Values estimated by a neural network for materials that may not exist (not calculations).

monoclinic Cs3BS3 in P21/c by ML-r²SCAN+rVV10 -> predicted bandgap volume deformation potential α_V 0.21 eV
tetragonal Ti4NiB in P4/mcc by ML-r²SCAN (remark: probably metallic, and in good metals electrons carry most of the heat) -> lower limit of lattice thermal conductivity 1.17 W m⁻¹ K⁻¹
monoclinic Ni8SnGe2 in C2/m by ML-r²SCAN -> imaginary part of the dielectric constant due to interband transitions at 1 eV 34.1
tetragonal Ag2RuSn8 in P4/mmm by ML-r²SCAN -> average sound velocity 1.71 km s⁻¹
Fe2Pd6Cu in P42/mnm by ML-r²SCAN -> smallest principal plasma frequency 4.67 eV
hexagonal TiNbSnC in P63mc by ML-r²SCAN -> C11 255 GPa
orthorhombic K2Ag2GeS4 in Fddd by ML-r²SCAN -> m_h* (∥ c) 1.63 m₀
monoclinic C7H5MnNO5 in P21/c by ML-r²SCAN+rVV10 -> magnetic transition temperature (MFA) 18.5 K
Ga(010) on CaZrO3(001) (orthorhombic perovskite structure) by ML-r²SCAN+rVV10 (remark: this method failed a lab check) -> adhesion energy W_ad (capped at twice the metal's surface energy) 1.05 J m⁻²
monoclinic CoPt2Al2 in C2/m by ML-r²SCAN -> electronic density of states N(E_F) with SO coupling 0.276 per eV per atom
hexagonal Sr2CaP2 in P63mc by ML-r²SCAN+rVV10 -> in-plane (ab) electron effective mass 0.58 m₀
Mg3Cu9GeIr3 in P3m1 by ML-r²SCAN -> C44 43.8 GPa
triclinic Y2H18Cl6N8O2Ge in P-1 by ML-r²SCAN+rVV10 -> m*_DOS (electrons) 2.64 m₀
monoclinic Te2As2P2S in Pm by ML-r²SCAN+rVV10 -> electronic DOS g(E_F) 0.085 per eV per atom
rhombohedral Al6Ga8Cu5Ir2Ru2Rh4 in R-3m by ML-r²SCAN -> universal anisotropy 0.66
Ba2Ag2SbAs in P-6m2 by ML-r²SCAN+rVV10 -> heat capacity per unit mass at constant volume and 298 K 0.214 kJ/(kg K)
orthorhombic La6SiSn2Ir in Cmmm by ML-r²SCAN -> imaginary part of the dielectric constant due to interband transitions at 5 eV 8.08
Sr6ZnOs2O12 in C2/m, at 300 K by ML-r²SCAN -> c-axis phonon thermal conductivity k_ph 2.77 W m⁻¹ K⁻¹
chalcopyrite magnesium germanium phosphide, (101)-oriented surface, from the bulk band edges by ML-r²SCAN -> electron affinity (EA) 3.08 eV
rhombohedral Sr2CuO2Cl in R-3m by ML-r²SCAN -> highest longitudinal-optic (LO) polar mode frequency 676 cm^-1
Y8Ge7Pt7Rh7 in P3m1 by ML-r²SCAN -> percentage of solar radiation absorbed by an opaque slab 46.5 %
HfZr2Co4Sb4 in I-42m by ML-r²SCAN -> largest shear piezoelectric strain coefficient 1.72 pC/N
C13H14F3NO3 in P21 by ML-r²SCAN -> Debye temperature T_D 289 K
orthorhombic La3Fe3Al in Cmcm by ML-r²SCAN -> mean atomic volume 22.9 Å³ per atom